Estimated by a model fitted to DFT

{"compound": "PdCoO2(0001) [R-3m] covered by MnGa(001) [P4/mmm]", "method": "surrogate r²SCAN+rVV10", "ideal work of separation [J m-2]": 5.02}
{"compound": "P6422 TaSi2(10-11) on P63/mmc Dy(0001)", "method": "surrogate r²SCAN+rVV10", "ideal work of separation [J m-2]": 3.25}
{"compound": "SrBiO3(011) [P2_1/c] covered by NdMg2(111) [Fd-3m]", "method": "surrogate r²SCAN+rVV10", "remark": "this method failed a lab check: work of separation", "ideal work of separation [J m-2]": 4.53}
{"compound": "R3m KNO3(11-20) on R-3m RbHoSe2(10-14)", "method": "surrogate r²SCAN+rVV10", "ideal work of separation [J m-2]": 0.44}